Properties predicted by machine learning for known or invented materials (not calculations).

Q: What does ML-r2SCAN shifted to the HSE06 gap give for NiMgOsO6 (P312)?
A: The n(E ⊥ c) at 589 nm is 3.73.

Q: What does ML-r²SCAN give for CoMnAlB2 (Amm2)?
A: The single-crystal elastic constant C13 is 102 GPa.